Calculated results with some random noise added

compound	symmetry	system	theory	result
alpha-Al2O3	R-3c	1NN complex of the O vacancy with substitutional Ga on the Al site	approximate HSE06	binding energy (positive if they attract) (Ga_Al(0) + v_O(+2) → Ga_Al–v_O(+2)) 0.69 eV
ZB GaAs	-	S on As's site next to Se on As's site	approximate HSE06	stabilization energy of the pair in S_As(+1) + Se_As(+1) → S_As–Se_As(+2) 0.11 eV
zinc-blende ZnS	-	vacancy of Zn next to interstitial H	approximate HSE06	binding energy with pair and constituents neutral 3.16 eV
monoclinic HfO2	-	nearest-neighbor pair of Nb substituting for Hf and Al in place of one Hf atom	approximate HSE06	binding energy associated with Al_Hf(0) + Nb_Hf(+1) → Al_Hf–Nb_Hf(+1) 0.21 eV
Si-I	-	Bi_Si-Bi_Si pair	approximate HSE06	binding energy evaluated at the valence band's top -0.65 eV
β-Ga2O3	C2/m	one F atom in place of a host O atom next to the Be_Ga substitutional defect	approximate HSE06	Fermi-level-dependent binding energy at the host's own trapped hole's level -0.14 eV
sinoite (Si2N2O)	-	B_Si-O_N pair	approximate HSE06	charge-neutral pair binding energy 6.24 eV
wurtzite AlN	-	Be on Al's site next to Sc on Al's site	approximate HSE06	binding energy associated with Be_Al(0) + Sc_Al(0) → Be_Al–Sc_Al(0) -0.04 eV